These calculated values have been blurred a little, so none is exact

compound & space group & system & theory & binding energy (positive if they attract) (La_Hf(-1) + Li_i(+1) → La_Hf–Li_i(0)) [eV] \\
\hline
monoclinic HfO2 & P21/c & La on Hf's site next to interstitial Li & approximate HSE06 & 0.58 \\